Task: estimate the ML-r²SCAN+rVV10 result for Rb2Nd7SiAg7Ge7Se24 (Pnma, orthorhombic).
Answer: E_coh with spin-orbit coupling 4.1 eV per atom

Q: What does ML-DFT-r2SCAN give for TaNb6Al5 (Cmmm, orthorhombic)?
A: The E_coh with spin-orbit coupling is 5.6 eV per atom.

Task: estimate the ML-DFT-r2SCAN result for Hf2CrS4 (C2/m, monoclinic).
Answer: E_coh with spin-orbit coupling 5.4 eV per atom

Q: What does ML-DFT-r2SCAN give for Zr2F9Sn (P4/mmm, tetragonal)?
A: The E_coh with spin-orbit coupling is 5.4 eV per atom.

Task: estimate the ML-DFT-r2SCAN result for Ag8Zn2In (C2/m, monoclinic).
Answer: E_coh with spin-orbit coupling 2.6 eV per atom

Q: What does ML-r²SCAN+rVV10 give for Ga2TaF8 (P-1, triclinic)?
A: The E_coh with spin-orbit coupling is 4.8 eV per atom.

Q: What does ML-r²SCAN+rVV10 give for NaLiInBr3 (Cm)?
A: The E_coh with spin-orbit coupling is 2.9 eV per atom.

Q: What does ML-DFT-r2SCAN give for AgCu2Sn (Fm-3m, cubic)?
A: The E_coh with spin-orbit coupling is 3.3 eV per atom.

Q: What does ML-r²SCAN+rVV10 give for Ga2Si2BiTe3PSe2 (Cm, monoclinic)?
A: The E_coh with spin-orbit coupling is 3.3 eV per atom.

Task: estimate the ML-DFT-r2SCAN result for Zn2Co2Rh3O (P4/mbm, tetragonal).
Answer: E_coh with spin-orbit coupling 4.2 eV per atom

Q: What does ML-r²SCAN+rVV10 give for Rb2SnBrCl5 (I4mm, tetragonal)?
A: The E_coh with spin-orbit coupling is 3.2 eV per atom.

Q: What does ML-DFT-r2SCAN give for Sr3Al2HfS9 (P-3m1, trigonal)?
A: The E_coh with spin-orbit coupling is 4.6 eV per atom.